ML estimates for real and hypothetical materials (not calculations):

CoNi4Cu (P4/mmm) by ML-r²SCAN → elastic tensor component C12 83 GPa